Machine-learning estimates for known or invented materials

Task: estimate the ML-r2SCAN result for orthorhombic strontium metaantimonate [Pnma, orthorhombic].
Answer: lattice vibrational free energy at 200 K 59.9 meV per atom

Q: What does ML-r²SCAN+rVV10 give for hexagonal Cr1 Se4 W1 [P6̄m2, hexagonal]?
A: The lattice vibrational free energy at 200 K is 14.8 meV per atom.

Task: estimate the ML-r²SCAN+rVV10 result for rhombohedral Ag3 Sb1 Se3 [R3̄, rhombohedral].
Answer: lattice vibrational free energy at 200 K -26.0 meV per atom

Task: estimate the ML-r2SCAN result for triclinic Hf16 O48 Os1 Zn15 [P1, triclinic].
Answer: lattice vibrational free energy at 200 K 49.2 meV per atom

Task: estimate the ML-r²SCAN+rVV10 result for monoclinic As1 B1 F1 H4 N1 O4 [Cc, monoclinic].
Answer: lattice vibrational free energy at 200 K 169.3 meV per atom

Q: What does ML-r²SCAN+U give for rhombohedral Cr1 La2 O6 Sb1 [R3, rhombohedral]?
A: The lattice vibrational free energy at 200 K is 42.2 meV per atom.

Q: What does ML-r²SCAN+rVV10 give for rhombohedral Al2 S6 Zn3 [R3, rhombohedral]?
A: The lattice vibrational free energy at 200 K is 29.2 meV per atom.

Task: estimate the ML-r²SCAN+U result for hexagonal C1 F1 K1 O3 Zn1 [P6̄c2, hexagonal].
Answer: lattice vibrational free energy at 200 K 67.3 meV per atom

Task: estimate the ML-r2SCAN result for orthorhombic As1 Nb1 O30 Ti12 [Pna2₁, orthorhombic].
Answer: lattice vibrational free energy at 200 K 65.5 meV per atom

Q: What does ML-r2SCAN give for RbLuMo2O8 [P-3m1]?
A: The lattice vibrational free energy at 200 K is 43.8 meV per atom.

Q: What does ML-r²SCAN+rVV10 give for rhombohedral As2 Cd1 Cs2 K2 [R3̄m, rhombohedral]?
A: The lattice vibrational free energy at 200 K is -32.9 meV per atom.

Q: What does ML-r2SCAN give for triclinic cesium yttrium pyrophosphate [P1̄, triclinic]?
A: The lattice vibrational free energy at 200 K is 70.6 meV per atom.

Task: estimate the ML-r2SCAN result for hexagonal Ga3 Ru1 Y2 [P6₃/mmc, hexagonal].
Answer: lattice vibrational free energy at 200 K 2.1 meV per atom

Q: What does ML-r2SCAN give for hexagonal Ga1 Mn1 Nd3 Se7 [P6₃, hexagonal]?
A: The lattice vibrational free energy at 200 K is -5.3 meV per atom.

Task: estimate the ML-r2SCAN result for monoclinic Cu2 Pd6 Ti1 [C2/m, monoclinic].
Answer: lattice vibrational free energy at 200 K 2.8 meV per atom

Task: estimate the ML-r2SCAN result for Ba3NbF10 [Cmcm].
Answer: lattice vibrational free energy at 200 K 24.9 meV per atom

Task: estimate the ML-r2SCAN result for Zn2B2SeS3 [C2].
Answer: lattice vibrational free energy at 200 K 46.3 meV per atom

Q: What does ML-r2SCAN give for orthorhombic P2 Sr3 W2 [Immm, orthorhombic]?
A: The lattice vibrational free energy at 200 K is 3.0 meV per atom.

Task: estimate the ML-r2SCAN result for orthorhombic Ag1 Cr1 Ge1 S4 [Ima2, orthorhombic].
Answer: lattice vibrational free energy at 200 K 23.3 meV per atom

Q: What does ML-r²SCAN+U give for monoclinic Co2 O5 Sc1 [Cc, monoclinic]?
A: The lattice vibrational free energy at 200 K is 70.9 meV per atom.

Q: What does ML-r2SCAN give for orthorhombic Al1 Ba1 Pt1 [Pnma, orthorhombic]?
A: The lattice vibrational free energy at 200 K is -12.4 meV per atom.

Q: What does ML-r²SCAN+rVV10 give for trigonal Cd3 Se1 Te2 [P3m1, trigonal]?
A: The lattice vibrational free energy at 200 K is -22.0 meV per atom.

Q: What does ML-r²SCAN+U give for orthorhombic Al1 O7 Sb1 Y2 [Imma, orthorhombic]?
A: The lattice vibrational free energy at 200 K is 63.3 meV per atom.

Q: What does ML-r²SCAN+rVV10 give for trigonal Mn8 S16 Sr1 [P3̄m1, trigonal]?
A: The lattice vibrational free energy at 200 K is 26.1 meV per atom.